Rough figures, taken from calculations and perturbed at random

Compound  Symmetry  Case  Functional  Remark  Result
monoclinic HfO₂  -  Y_{Hf}-Ba_{Hf} complex  approximate HSE06  Ba_Hf–Y_Hf(0) has rearranged away from the named sites; the host may rearrange around Ba_Hf–Y_Hf(0); Ba_Hf–Y_Hf(-1) has rearranged away from the named sites; the host may rearrange around Ba_Hf–Y_Hf(-1)  (0/-) defect level above the top of the valence band 0.61 eV
α-quartz SiO2  P3221  F on O's site next to Mg on Si's site  approximate HSE06  -  (0/-) defect level above the top of the valence band 2.38 eV
Si2N2O  Cmc21  F on O's site next to a vacancy of Si  approximate HSE06  -  (-/2-) defect level above the top of the valence band 3.05 eV
zinc blende GaAs  F-43m, No. 216  Liᵢ-Ga_{As} complex  approximate HSE06  -  (+/0) defect level above the top of the valence band -0.44 eV
hexagonal GaN  -  Fᵢ-Cd_{Ga} complex  approximate HSE06  Cd_Ga–F_i can rearrange into a lower defect  (0/-) defect level above the top of the valence band 0.91 eV
monoclinic ZrO₂  P2₁/c, No. 14  C_{O}  approximate HSE06  -  (3+/2-) defect level above the top of the valence band 3 eV
InGaZnO4  P2/m  Zn on Ga's site, an ordered alloy  approximate HSE06  -  (+/0) defect level above the top of the valence band -0.37 eV
sapphire (Al₂O₃)  -  Hf_{Al}-Ge_{Al} complex  approximate HSE06  -  (2+/0) defect level above the top of the valence band 4.74 eV
wurtzite ZnO  P63mc  vacancy of Zn next to a vacancy of Zn  approximate HSE06  the host may rearrange around v_Zn–v_Zn(0); the host may rearrange around v_Zn–v_Zn(-1)  (0/-) defect level above the top of the valence band 0.78 eV
cubic CaF₂  -  Na_{Ca}-Na_{Ca} complex  approximate HSE06  -  (0/-) defect level above the top of the valence band 1.28 eV
cubic BN  -  C_{B}-Be_{B} complex  approximate HSE06  -  (0/2-) defect level above the top of the valence band 5.69 eV
MgO  Fm-3m  Ga on Mg's site next to a vacancy of O  approximate HSE06  -  (3+/2+) defect level above the top of the valence band 2.18 eV
tetragonal SrTiO₃  I4/mcm, No. 140  Mg_{Ti}-Mg_{Ti} complex  approximate HSE06  sensitive to the host's soft mode; the perfect host can distort, which the reference lacks; the host may rearrange around Mg_Ti–Mg_Ti(-2)  (2-/4-) defect level above the top of the valence band 0.49 eV
4H-SiC  P6₃mc, No. 186  Vac_{C}-F_{C} complex  approximate HSE06  at or just beyond a band edge in HSE06  (4+/3+) defect level above the top of the valence band -0.38 eV
beta-Si₃N₄  -  Hᵢ-Ge_{Si} complex  approximate HSE06  some electrons of Ge_Si–H_i(-3) may be the host's own  (-/3-) defect level above the top of the valence band 4.71 eV
c-In₂O₃  -  W_{In}-C_{O} complex  approximate HSE06  C_O–W_In(+6) has rearranged away from the named sites; the host may rearrange around C_O–W_In(+6); C_O–W_In(+6) may not be converged; C_O–W_In(+5) has rearranged away from the named sites; the host may rearrange around C_O–W_In(+5); C_O–W_In(+5) may not be converged; a level of C_O–W_In may be missing  (6+/5+) defect level above the top of the valence band 0.96 eV
diamond cubic Si  -  Oᵢ-N_{Si} complex  approximate HSE06  -  (+/0) defect level above the top of the valence band 0.46 eV
diamond (C)  -  Sn_{C}-Be_{C} complex  approximate HSE06  -  (-/2-) defect level above the top of the valence band 5.58 eV
monoclinic Ga₂O₃  -  Zr_{Ga}-Cl_{O} complex  approximate HSE06  the host may rearrange around Cl_O–Zr_Ga(0); at or just beyond a band edge in HSE06  (2+/0) defect level above the top of the valence band 4.32 eV
zinc blende Si₀.₅Ge₀.₅  -  Vac_{Si}-Vac_{Si} complex, chemically ordered alloy  approximate HSE06  v_Si–v_Si(+1) can rearrange into a lower defect; v_Si–v_Si(0) can rearrange into a lower defect; v_Si–v_Si can rearrange into a lower defect  (+/0) defect level above the top of the valence band 0.67 eV
w-AlN  -  Si_{Al}-Ca_{Al} complex  approximate HSE06  -  (+/0) defect level above the top of the valence band 0.51 eV
bixbyite Y₂O₃  -  Si_{Y}-N_{O} complex  approximate HSE06  N_O–Si_Y(+5) has rearranged away from the named sites; N_O–Si_Y(+5) may not be converged  (5+/4+) defect level above the top of the valence band 0.67 eV
fluorite CeO₂  -  Vac_{O}-Sc_{Ce} complex  approximate HSE06  -  (2+/+) defect level above the top of the valence band -0.17 eV
cubic BAs  -  As_{B}-As_{B} complex  approximate HSE06  -  (2+/+) defect level above the top of the valence band 0.6 eV
HfSiO4  I41/amd  vacancy of O next to interstitial H  approximate HSE06  -  (2-/3-) defect level above the top of the valence band 6.16 eV